a GaAs/Hg0.625Zn0.375S heterostructure (substrate: Ge(110)) was studied in ML-HSE06+SOC (remark: this method failed a lab check), where its band offset CBM(Hg0.625Zn0.375S) − CBM(GaAs) equals -0.9 eV.
an In0.1875Al0.8125N/In0.25Ga0.75N heterostructure (substrate: Al0.1875Ga0.8125N(10−10)) was studied in ML-HSE06+SOC (remark: this method failed a lab check), where its band offset CBM(In0.25Ga0.75N) − CBM(In0.1875Al0.8125N) equals -0.9 eV.